compound  symmetry  theory  result
NaScAu(010) surface  Cmcm  ML-r2SCAN+rVV10  work function φ 2.4 eV
YZn<sub>5</sub>Re<sub>2</sub>N<sub>9</sub>  I-4m2  ML-HSE06  predicted energy band gap 2.5 eV
CuCdAlSe<sub>3</sub>(011) surface  C222<sub>1</sub>  ML-r2SCAN+rVV10  surface energy 0.6 J m⁻²
Cr solute in Ni at 700 K  -  ML-r2SCAN  free energy of solute segregation to grain boundaries -0.2 eV